Calculated results with some random noise added

## m-HfO2, nearest-neighbour configuration of Nb occupying one Hf site and a single O vacancy
approximate HSE06 results
defect-pair binding energy for Nb_Hf(+1) + v_O(+2) → Nb_Hf–v_O(+3): -0.49 eV